According to ML-DFT (r2SCAN), amorphous Ta78Ni10B12 (remark: a learned potential made the glass) has a dens. of 15.3 g/cc.